A fitted model's guesses for possibly hypothetical materials.

Calculations on B$_6$ReY$_2$ [R-3m] with ML-r²SCAN yield a heat of formation of -0.64 eV atom⁻¹.
Calculations on CaCu9In2 [R-3m] with ML-r²SCAN yield an incompressibility of 111 GPa.